# ML estimates for possibly hypothetical materials

- SrAgBiS3 (P21/m): ML-r²SCAN+rVV10 and PBEsol+U highest infrared intensity among the vibrational modes 800 km/mol
- ZnSn(PO4)2 (P1): ML-DFT (r2SCAN) Poisson's coefficient ν 0.211